Estimated by a model fitted to DFT

estimated r²SCAN+rVV10 predicts that tetragonal tantalum dioxide (100) with an antiperovskite Ti3InN(111) overlayer has a work of separation of 3.32 J/m².
estimated r²SCAN+rVV10 gives C15 LuIr2(110) with a cubic zirconium dodecaboride (110) overlayer a work of separation of 4.89 J/m².
estimated r²SCAN+rVV10 gives rhombohedral lanthanum aluminate (01-12) with a tetragonal Si3Ge(110) [diamond structure (100)] overlayer a work of separation of 2.2 J/m².
estimated r²SCAN+rVV10 predicts that Zr-terminated strontium zirconate (010) with an iridium(111) overlayer (remark: this method failed a lab check: a work of adhesion's change between two substrates) has a work of separation of 1.59 J/m².
estimated r²SCAN+rVV10 gives B2 HoRh(110) with a tetragonal Zr3Te(110) overlayer a work of separation of 3.13 J/m².
estimated r²SCAN+rVV10 gives 4H-type silicon carbide (10−10) with a CuZn(110) overlayer (remark: this method failed its lab check) a work of separation of 2.6 J/m².
estimated r²SCAN+rVV10 gives hexagonal boron nitride (0001) with a trigonal CaCd2Sb2(01-11) overlayer a work of separation of 0.17 J/m².
estimated r²SCAN+rVV10 gives tetragonal magnesium fluoride (110) with a trigonal silicon ditelluride (0001) overlayer (remark: this method failed a lab check: work of separation) a work of separation of 0.21 J/m².
estimated r²SCAN+rVV10 gives Cu3Au(111) on Ti-ended PbTiO3(100) (tetragonal perovskite structure) (remark: this method failed a lab check: a work of adhesion's change between two substrates) a work of separation of 0.98 J/m².
estimated r²SCAN+rVV10 predicts that orthorhombic nickel germanide (011) with a tetragonal tetrapalladium sulfide (001) overlayer has a work of separation of 3.53 J/m².
estimated r²SCAN+rVV10 predicts that orthorhombic diniobium carbide (201) with a cubic iridium(111) overlayer has a work of separation of 4.91 J/m².
estimated r²SCAN+rVV10 gives R-3m SrCN2(01-12) on Pnma CaZrO3(010) a work of separation of 1.24 J/m².